ML-r²SCAN predicts that tetragonal MnNb<sub>3</sub>Ir<sub>4</sub> (P4/mmm) has an Im ε<sub>inter</sub> at ħω = 5 eV of 13.6.
ML-r²SCAN gives tetragonal FeMg<sub>2</sub>Al<sub>7</sub> (P4/mnc) an Im ε<sub>inter</sub> at ħω = 5 eV of 4.85.
ML-r²SCAN predicts that monoclinic Pd<sub>5</sub>Sb<sub>2</sub>Ni<sub>2</sub> (C2/m) has an Im ε<sub>inter</sub> at ħω = 5 eV of 6.83.
ML-r²SCAN predicts that orthorhombic La<sub>2</sub>Co<sub>2</sub>In (Cmmm) has an Im ε<sub>inter</sub> at ħω = 5 eV of 6.40.
ML-r²SCAN gives monoclinic CaSb<sub>2</sub>Ga<sub>2</sub> (P2/m) an Im ε<sub>inter</sub> at ħω = 5 eV of 9.2.
ML-r²SCAN predicts that cubic ScPt<sub>2</sub>Ge (Fm-3m) has an Im ε<sub>inter</sub> at ħω = 5 eV of 12.0.
ML-r²SCAN+rVV10 gives rhombohedral La<sub>8</sub>Ir<sub>3</sub>SeTe<sub>3</sub> (R-3m) an Im ε<sub>inter</sub> at ħω = 5 eV of 9.0.
ML-r²SCAN+rVV10 gives orthorhombic Ag<sub>2</sub>SnTe<sub>3</sub> (Imm2) an Im ε<sub>inter</sub> at ħω = 5 eV of 8.47.
ML-r²SCAN predicts that cubic HfMoZn<sub>4</sub> (F-43m) has an Im ε<sub>inter</sub> at ħω = 5 eV of 9.8.
ML-r²SCAN predicts that orthorhombic La<sub>2</sub>MgIr<sub>2</sub> (Immm) has an Im ε<sub>inter</sub> at ħω = 5 eV of 7.93.
ML-r²SCAN gives orthorhombic CaCoGa<sub>2</sub> (Cmcm) an Im ε<sub>inter</sub> at ħω = 5 eV of 6.57.
ML-r²SCAN predicts that tetragonal Sc<sub>4</sub>FeZn<sub>3</sub> (P4/mmm) has an Im ε<sub>inter</sub> at ħω = 5 eV of 7.34.